Output of a DFT surrogate for possibly hypothetical materials (not calculations)

* Mg3Nb9V8Fe4Cu12 in Cm: ML-DFT (r2SCAN) −Re(ε)/Im(ε) at a wavelength of 633 nm 0.08